# Predictions of a model fitted to DFT for real and hypothetical materials (not first-principles results)

* amorphous B55Al30Mg9Zr6 oxynitride with 66% N: ML-r2SCAN+rVV10 (remark: a learned potential made the glass) ρ 2.8 g/cm3
* melt-quenched amorphous (CaO)0.938(Al2O3)0.031(SiO2)0.031: ML-r2SCAN+rVV10 (remark: a learned potential made the glass) ρ 2.9 g/cm3
* melt-quenched amorphous (HfO2)0.44(ZrO2)0.34(MgO)0.22: ML-r2SCAN+rVV10 (remark: a learned potential made the glass) ρ 7.0 g/cm3
* melt-quenched amorphous Ge18As16Se42S24 (at.%): ML-r2SCAN+rVV10 (remark: a learned potential made the glass) ρ 3.7 g/cm3
* melt-quenched amorphous (Al2O3)0.389(TiO2)0.611: ML-r2SCAN+rVV10 (remark: a learned potential made the glass) ρ 3.6 g/cm3
* amorphous Al53Si47 oxynitride with 6% N: ML-r2SCAN+rVV10 (remark: a learned potential made the glass) ρ 2.7 g/cm3
* melt-quenched amorphous (HfO2)0.873(TeO2)0.112(Al2O3)0.015: ML-r2SCAN+rVV10 (remark: a learned potential made the glass) ρ 8.8 g/cm3
* melt-quenched amorphous (HfO2)0.53(ZrO2)0.36(TiO2)0.11: ML-r2SCAN+rVV10 (remark: a learned potential made the glass) ρ 7.5 g/cm3
* melt-quenched amorphous (SiO2)0.88(MgO)0.12: ML-r2SCAN+rVV10 (remark: a learned potential made the glass) ρ 2.3 g/cm3
* amorphous Ta63Zr37 oxide: ML-r2SCAN+rVV10 (remark: a learned potential made the glass) ρ 7.0 g/cm3
* melt-quenched amorphous Fe40Co14Si13B33 (at.%): ML-r²SCAN (remark: a learned potential made the glass) ρ 6.7 g/cm3
* a-Co71Fe18P11 (at.%): ML-r²SCAN (remark: a learned potential made the glass) ρ 8.2 g/cm3